Formula	Method	Remark	Density ρ [g cm⁻³]
amorphous Zr$_{20}$Hf$_{9.2}$Si$_{9.2}$O$_{30.8}$N$_{30.8}$	ML-r2SCAN+rVV10	a learned potential made the glass	6.15
amorphous Ge48Zr30Fe22 oxide	ML-r2SCAN+rVV10	a learned potential made the glass	4.70
amorphous Fe77P16Nb7	ML-r2SCAN	a learned potential made the glass	7.34
amorphous Te-In (43 at.% In, balance Te)	ML-r2SCAN+rVV10	a learned potential made the glass	5.74
amorphous Co34Al22Sr22Nb22 oxide	ML-r2SCAN+rVV10	a learned potential made the glass	4.47
amorphous Hf65Ca35	ML-r2SCAN	a learned potential made the glass	7.91
amorphous Lu-Nb-O (cation ratio Lu:Nb = 85:15)	ML-r2SCAN+rVV10	a learned potential made the glass	8.61
W-Mo glass (22 at.% Mo, balance W)	ML-r2SCAN	a learned potential made the glass	16.32